Estimated by a model fitted to DFT

ML-predicted DFT-HSE06 gives a titanium–manganese defect pair (Ti_Ga–Mnᵢ) in monoclinic Ga₂O₃ an association energy ((Ti_Ga–Mnᵢ)⁺⁴ formed from Ti_Ga⁺¹ + Mnᵢ⁺³, isolated defects minus complex) of -1.09 eV. ML-predicted DFT-HSE06 predicts that a titanium–nickel defect pair (Ti_Mo–Niᵢ) in 2H-MoS₂ [P6₃/mmc, hexagonal] has an association energy ((Ti_Mo–Niᵢ)⁻¹ formed from Ti_Mo⁻² + Niᵢ⁺¹, isolated defects minus complex) of 1.15 eV. ML-estimated DFT-HSE06 predicts that a fluorine–potassium defect pair (Fᵢ–Kᵢ) in 4H-SiC has an association energy (neutral pair from neutral constituents, isolated defects minus complex) of 4.02 eV. estimated DFT-HSE06 gives Al on Ga's site next to Re on Ga's site in zinc-blende GaAs [F-43m] an association energy ((Al_Ga–Re_Ga)⁰ formed from Al_Ga⁰ + Re_Ga⁰, isolated defects minus complex) of 0.05 eV. ML-DFT-HSE06 gives interstitial Cu next to interstitial Ni in diamond cubic Si [Fd-3m] an association energy (n-type limit, EF = Ec, isolated defects minus complex) of 0.18 eV. ML-predicted DFT-HSE06 gives a fluorine–manganese defect pair (F_Sb–Mnᵢ) in GaSb (gallium antimonide) an association energy ((F_Sb–Mnᵢ)⁰ formed from F_Sb⁰ + Mnᵢ⁰, isolated defects minus complex) of 1.43 eV. surrogate DFT-HSE06 predicts that a bromine–cadmium defect pair (Br_O–Cd_Be) in wurtzite BeO [P6₃mc, hexagonal] has an association energy ((Br_O–Cd_Be)⁺² formed from Br_O⁺¹ + Cd_Be⁺¹, isolated defects minus complex) of -0.16 eV. ML-estimated DFT-HSE06 gives a substitutional fluorine impurity at the oxygen site neighboring interstitial vanadium in monoclinic HfO₂ an association energy ((F_O–vanadiumᵢ)⁻² formed from F_O⁰ + vanadiumᵢ⁻², isolated defects minus complex) of 0.96 eV. ML-predicted DFT-HSE06 predicts that a chromium–hydrogen defect pair (Crᵢ–Hᵢ) in Ge has an association energy (n-type limit, EF = Ec, isolated defects minus complex) of 1.4 eV. estimated DFT-HSE06 predicts that a calcium–tin defect pair (Ca_Zn–Sn_Zn) in zinc blende ZnS has an association energy (neutral pair from neutral constituents, isolated defects minus complex) of 0.15 eV. ML-predicted DFT-HSE06 predicts that Ag on In's site next to Ga on In's site in zinc-blende InP [F-43m] has an association energy ((Ag_In–Ga_In)⁻¹ formed from Ag_In⁻¹ + Ga_In⁰, isolated defects minus complex) of 0.06 eV. estimated DFT-HSE06 predicts that a hydrogen–manganese defect pair (Hᵢ–Mnᵢ) in theta-Al₂O₃ has an association energy ((Hᵢ–Mnᵢ)⁺³ formed from Hᵢ⁺¹ + Mnᵢ⁺², isolated defects minus complex) of -1 eV. surrogate DFT-HSE06 gives a chlorine–iron defect pair (Cl_Se–Feᵢ) in 2H-WSe₂ an association energy (neutral pair from neutral constituents, isolated defects minus complex) of 0.36 eV. ML-predicted DFT-HSE06 predicts that Fe on Ti's site next to Zn on Ti's site in rutile TiO2 [P42/mnm] has an association energy ((Fe_Ti–Zn_Ti)⁻¹ formed from Fe_Ti⁺¹ + Zn_Ti⁻², isolated defects minus complex) of 0.27 eV. ML-predicted DFT-HSE06 predicts that As on B's site next to interstitial vanadium (V, which isn't a vacancy) in cubic BAs [F-43m] has an association energy (neutral pair from neutral constituents, isolated defects minus complex) of 1.02 eV. ML-DFT-HSE06 predicts that a nitrogen–oxygen defect pair (N_C–Oᵢ) in diamond (C) has an association energy ((N_C–Oᵢ)⁻¹ formed from N_C⁻¹ + Oᵢ⁰, isolated defects minus complex) of 4.77 eV. surrogate DFT-HSE06 gives a scandium–hydrogen defect pair (Sc_Si–Hᵢ) in zinc blende Si₀.₅Ge₀.₅ (chemically ordered alloy) an association energy ((Sc_Si–Hᵢ)⁰ formed from Sc_Si⁻¹ + Hᵢ⁺¹, isolated defects minus complex) of 0.83 eV. ML-estimated DFT-HSE06 gives a sulfur–zirconium defect pair (S_O–Zr_Zn) in ZnO (zinc oxide) an association energy (neutral pair from neutral constituents, isolated defects minus complex) of -0.23 eV. ML-DFT-HSE06 predicts that a fluorine–gallium defect pair (F_N–Gaᵢ) in GaN (gallium nitride) has an association energy (neutral pair from neutral constituents, isolated defects minus complex) of 1.93 eV. ML-estimated DFT-HSE06 gives a bromine–lithium defect pair (Br_N–Liᵢ) in AlN (aluminum nitride) an association energy ((Br_N–Liᵢ)⁻¹ formed from Br_N⁰ + Liᵢ⁻¹, isolated defects minus complex) of 0.96 eV. ML-predicted DFT-HSE06 predicts that a carbon–beryllium defect pair (C_O–Beᵢ) in monoclinic ZrO₂ has an association energy ((C_O–Beᵢ)⁻² formed from C_O⁻² + Beᵢ⁰, isolated defects minus complex) of 0.6 eV. estimated DFT-HSE06 predicts that C on Zr's site next to Ca on Hf's site in HfZrO4 [Pc] (an ordered alloy) has an association energy ((C_Zr–Ca_Hf)⁻⁴ formed from C_Zr⁻² + Ca_Hf⁻², isolated defects minus complex) of -0.01 eV. ML-estimated DFT-HSE06 gives a beryllium–copper defect pair (Be_Si–Cuᵢ) in alpha-quartz SiO₂ an association energy ((Be_Si–Cuᵢ)⁻³ formed from Be_Si⁻² + Cuᵢ⁻¹, isolated defects minus complex) of -0.51 eV. surrogate DFT-HSE06 predicts that a boron–yttrium defect pair (B_Al–Y_La) in rhombohedral AlLaO₃ has an association energy ((B_Al–Y_La)⁰ formed from B_Al⁰ + Y_La⁰, isolated defects minus complex) of 0.05 eV.